Predictions of a model fitted to DFT (not calculations)

Calculations on Cm ScAl3N4(010) [wurtzite (11-20)] on F-43m InP(111)B with ML-r²SCAN+rVV10 with HSE06 band edges yield a conduction-band edge of the film above that of the substrate of 2.25 eV.

Calculations on the GaAs (110) (F-43m)/BaO2 (001) (I4/mmm) interface with ML-r²SCAN+rVV10 with HSE06 band edges yield a conduction-band edge of the film above that of the substrate of -1.66 eV.

With ML-r²SCAN+rVV10 with HSE06 band edges, we obtain for the CoAl2O4 (100) (Fd-3m)/PbTe (110) (Fm-3m) interface a conduction-band edge of the film above that of the substrate of 2.85 eV.

With ML-r²SCAN+rVV10 with HSE06 band edges, we obtain for P-3m1 MgBr2(0001) on I41/a BaMoO4(112) a conduction-band edge of the film above that of the substrate of 0.12 eV.

Calculations on the RhF3 (10-14) (R-3c)/OsP2 (010) (Pnnm) interface, coincidence cell 2 with ML-r²SCAN+rVV10 with HSE06 band edges yield a conduction-band edge of the film above that of the substrate of 1.18 eV.

Calculations on the AlPO4 (10-10) (P3121)/IrF3 (01-12) (R-3c) interface with ML-r²SCAN+rVV10 with HSE06 band edges yield a conduction-band edge of the film above that of the substrate of 1.51 eV.

With ML-r²SCAN+rVV10 with HSE06 band edges, we obtain for Pnma YScO3(001) on Fm-3m KBr(100) a conduction-band edge of the film above that of the substrate of 1.76 eV.

Calculations on C2/c YNbO4(22-1) on Fm-3m RbH(110) with ML-r²SCAN+rVV10 with HSE06 band edges yield a conduction-band edge of the film above that of the substrate of -0.61 eV.

Calculations on the Ca2PI (10-11) (R-3m)/InGaP2 (100) (P-4m2) [zincblende (110)] interface with ML-r²SCAN+rVV10 with HSE06 band edges yield a conduction-band edge of the film above that of the substrate of 0.43 eV.

Calculations on F-43m ZnSe(100) on Immm LiC(011) with ML-r²SCAN+rVV10 with HSE06 band edges yield a conduction-band edge of the film above that of the substrate of -0.21 eV.

With ML-r²SCAN+rVV10 with HSE06 band edges, we obtain for Cc Cu2GeS3(010) on Fm-3m MnSe(100) a conduction-band edge of the film above that of the substrate of -0.73 eV.

Calculations on P42/nmc HfO2(100) on P4/nmm LaOBr(001) with ML-r²SCAN+rVV10 with HSE06 band edges yield a conduction-band edge of the film above that of the substrate of 2.45 eV.

With ML-r²SCAN+rVV10 with HSE06 band edges, we obtain for the ZnSe (110) (F-43m)/Cu2CdSiTe4 (001) (I-42m) interface a conduction-band edge of the film above that of the substrate of -0.16 eV.

With ML-r²SCAN+rVV10 with HSE06 band edges, we obtain for Fm-3m PbF2(111) on P-3m1 CaZn2P2(0001) a conduction-band edge of the film above that of the substrate of 0.33 eV.

With ML-r²SCAN+rVV10 with HSE06 band edges, we obtain for Fm-3m BaO(100) on F-43m CdSe(110), fit 2 a conduction-band edge of the film above that of the substrate of 1.73 eV.

With ML-r²SCAN+rVV10 with HSE06 band edges, we obtain for the Ga2O3 (100) (C2/m)/CrN (100) (Fm-3m) interface a conduction-band edge of the film above that of the substrate of -0.34 eV.